Neural-network predictions for materials that may not exist:

Q: What does ML-r2SCAN meta-GGA give for Au₃PtInSr₅Ba [R3m]?
A: The energy of the lowest-lying plasmon is 8.0 eV.

Q: What does ML-r2SCAN meta-GGA give for HPd5Sc3 [Cmcm]?
A: The energy of the lowest-lying plasmon is 10.4 eV.

Q: What does ML-r2SCAN meta-GGA give for RhGe₄Sb₃ [R3]?
A: The energy of the lowest-lying plasmon is 16.9 eV.

Q: What does ML-r2SCAN meta-GGA give for Mg4Zr2Sc6Ti3N17 [C2/m]?
A: The energy of the lowest-lying plasmon is 7.1 eV.

Q: What does ML-r2SCAN meta-GGA give for Ti₆PS₂ [P-62m]?
A: The energy of the lowest-lying plasmon is 20.0 eV.

Task: estimate the ML-r2SCAN meta-GGA result for AlZrNiSi2 [C2/m].
Answer: energy of the lowest-lying plasmon 18.2 eV

Q: What does ML-r2SCAN meta-GGA give for barium iridium arsenide (BaIrAs₂) [C2/m]?
A: The energy of the lowest-lying plasmon is 13.3 eV.

Q: What does ML-r2SCAN meta-GGA give for SrCaLaIn9 [P2/m]?
A: The energy of the lowest-lying plasmon is 11.3 eV.

Task: estimate the ML-r2SCAN meta-GGA result for Sc₈Bi₃P₂Rh₆W₂₁ [P-4m2].
Answer: energy of the lowest-lying plasmon 18.7 eV

Task: estimate the ML-r2SCAN meta-GGA result for the Y-Hf-Ir compound YHfIr₂ [P4/mmm].
Answer: energy of the lowest-lying plasmon 13.2 eV

Q: What does ML-r2SCAN meta-GGA give for zirconium tin antimonide (Zr₁₀Sn₃Sb₃) [P-62m]?
A: The energy of the lowest-lying plasmon is 16.8 eV.

Task: estimate the ML-r2SCAN meta-GGA result for barium silver antimonide (BaAg₆Sb₄) [P-6].
Answer: energy of the lowest-lying plasmon 11.0 eV

Task: estimate the ML-r2SCAN meta-GGA result for the Ca-Rh-Fe compound CaRh₄Fe₄ [P4₂/n].
Answer: energy of the lowest-lying plasmon 10.1 eV

Task: estimate the ML-r2SCAN meta-GGA result for the Zr-Zn compound Zr₃Zn₂ [C2/m].
Answer: energy of the lowest-lying plasmon 15.6 eV

Q: What does ML-r2SCAN meta-GGA give for the Cu-Mg-Au-Al compound CuMgAu₂Al₂ [P-3m1]?
A: The energy of the lowest-lying plasmon is 14.1 eV.

Q: What does ML-r2SCAN meta-GGA give for strontium nickel phosphide (SrNi₂P₂) [P4/nmm]?
A: The energy of the lowest-lying plasmon is 16.9 eV.

Q: What does ML-r2SCAN meta-GGA give for the La-Ag-Sc compound La₈AgSc₂ [C2/m]?
A: The energy of the lowest-lying plasmon is 10.3 eV.

Task: estimate the ML-r2SCAN meta-GGA result for Lu3SbN [Pm-3m].
Answer: energy of the lowest-lying plasmon 15.2 eV

Task: estimate the ML-r2SCAN meta-GGA result for Ga₃Co₂P₃W₈ [P-1].
Answer: energy of the lowest-lying plasmon 22.6 eV

Q: What does ML-r2SCAN meta-GGA give for the Mn-Ag-Al compound MnAgAl₂ [P-62c]?
A: The energy of the lowest-lying plasmon is 14.7 eV.

Q: What does ML-r²SCAN+rVV10 give for Rh₂HoB₂C [I4/mmm]?
A: The energy of the lowest-lying plasmon is 15.7 eV.

Q: What does ML-r²SCAN+rVV10 give for Bi₅Sn₇Sb₁₂Te₃ [P2₁/m]?
A: The energy of the lowest-lying plasmon is 14.7 eV.

Task: estimate the ML-r2SCAN meta-GGA result for yttrium sulfide (Y₃S₅) [P6₃/mcm].
Answer: energy of the lowest-lying plasmon 1.4 eV

Q: What does ML-r2SCAN meta-GGA give for the Y-Pd-Zn-Sn compound YPdZn₂Sn [Imm2]?
A: The energy of the lowest-lying plasmon is 13.0 eV.